Learned estimates of DFT results for possibly hypothetical materials (not calculations)

- amorphous Zn59Ge25Zr10W6 oxide: ML-r²SCAN+rVV10 (remark: a learned potential made the glass) energy of formation -1.94 eV/atom
- triclinic Zn2GeO3 (space group P-1), neutral O vacancy defect, O-rich limit: ML-r²SCAN formation energy 3.99 eV
- amorphous Ti87Ba13 oxide: ML-r²SCAN+rVV10 (remark: a learned potential made the glass) energy of formation -3.36 eV/atom
- In0.25Ga0.75As0.6875Sb0.3125/Hg0.625Zn0.375Se on GaAs(001): ML-HSE06 + SOC (remark: this method failed a lab check) conduction band offset of Hg0.625Zn0.375Se with respect to In0.25Ga0.75As0.6875Sb0.3125 -0.86 eV
- tetragonal CoMg4Si3 (space group P4/mmm): ML-r²SCAN bare plasma frequency ω_pl 5.17 eV
- Nb3Pd3Sb4 (space group I-43d): ML-r²SCAN static relative permittivity 54.5
- Sn0.47Bi0.32W0.21Ox glass: ML-r²SCAN+rVV10 (remark: a learned potential made the glass) energy of formation -1.80 eV/atom
- amorphous LaO2 on monolayer MoSe2: ML-r²SCAN with hybrid band edges (remark: a learned potential made the glass; this method failed a lab check) conduction band offset of LaO2 with respect to MoSe2 3.32 eV
- tetragonal SnCs2Br5Cl (space group I4mm): ML-r²SCAN+rVV10 effective mass of a hole (m*_h) 1.50 m_e
- TiAl(101)/Pd2Si(0001): ML-r²SCAN+rVV10 (remark: this method failed a lab check) reversible work per unit area to separate the interface into two free surfaces 3.26 J m-2
- tetragonal AuPd2Mg3 (space group P4/mmm), Au vacancy hopping, path: the easiest: ML-r²SCAN on a learned potential's paths activation energy for migration 1.23 eV
- rhombohedral TiCaF6 (11-20) surface (space group R-3m), from the bulk band edges: ML-HSE E_vac − E_VBM 11.18 eV
- Ga–Sb–Te–Se glass (10 at.% Ga, 6 at.% Sb, 19 at.% Te and 65 at.% Se): an ML model of a learned potential mass per unit volume 4.84 g/cm^3
- Ba2FeLaO5 (space group P63/mmc), (20-21) surface: ML-r²SCAN+U E_surf 0.90 J m-2
- CaPuORh (space group P4/nmm): ML-r²SCAN estimated energy gap 0.00 eV
- tetragonal In7Al2Rh (110) surface (space group P4/mnc): ML-r²SCAN E_surf 0.59 J m-2